Machine-learning estimates, not calculations

Compound  Functional  Remark  Ideal work of separation [J m-2]
WB2 (0001) (P6_3/mmc) covered by Co (0001) (P6_3/mmc)  estimated r2SCAN+rVV10  -  5.36
MoC (11-20) (P-6m2) covered by ThTe (110) (Pm-3m)  estimated r2SCAN+rVV10  -  2.83
P-6m2 NbN(10-10) on R-3 BaSnF6(01-12)  estimated r2SCAN+rVV10  this method failed a lab check: work of separation  0.59
Pt2Si3 (0001) (P6_3/mmc) covered by NiSi (001) (Pnma)  estimated r2SCAN+rVV10  -  2.81
V3B2 (110) (P4/mbm) covered by Ta2Ni (211) (I4/mcm)  estimated r2SCAN+rVV10  -  6.24
I4/mmm Pt2Si(100) on Fm-3m InTe(111)  estimated r2SCAN+rVV10  -  2.04
CuPN2 (110) (I-42d) covered by Hf (10-11) (P6_3/mmc)  estimated r2SCAN+rVV10  this method failed a lab check: work of separation  4.81
V6Si5 (011) (Ibam) covered by Ir (110) (Fm-3m)  estimated r2SCAN+rVV10  -  5.49